A fitted model's guesses

Br₃La₃O₆U (space group P6₃/m, no. 176); ML-DFT-r2SCAN; electron Fröhlich coupling constant 8
ScThTl (space group P6₃/mmc, no. 194); ML-DFT-r2SCAN; elastic modulus c11 121 GPa
Bi₃GaSb₈Sn₆ (space group Cmmm, no. 65); ML-r2SCAN+rVV10; imaginary part of the interband dielectric function at 1.25 eV 58
CaGeMn (space group P6̄2m, no. 189); ML-DFT-r2SCAN; imaginary part of the interband dielectric function at 2 eV 22
Ca₂N₃P (space group Cmc2₁, no. 36); ML-DFT-r2SCAN; conduction-band density-of-states effective mass 1.2 m_e
Ca2Ag4MgAl3 (space group P-4m2); ML-DFT-r2SCAN; imaginary part of the interband dielectric function at 1.5 eV 13
Ca₃Ge₄Sc₇ (space group I4, no. 79); ML-DFT-r2SCAN; calculated density 3.7 g/cm³
Ag₅LaO₆Sr₂ (space group P1, no. 1); ML-DFT-r2SCAN; r2SCAN gap without SOC 1.4 eV